Neural-network predictions for known or invented materials.

[ML-DFT (r2SCAN)] ZnHf (Pm-3m, no. 221), Hf–Zn antisite pair, charge: 0: defect formation energy E_form of a closely spaced antisite pair = 2.53 eV
[ML-DFT (r2SCAN)] AuGa4InHf3O15 (P21/c, no. 14), Au–In antisite pair, charge: 0: defect formation energy E_form of a closely spaced antisite pair = 1.59 eV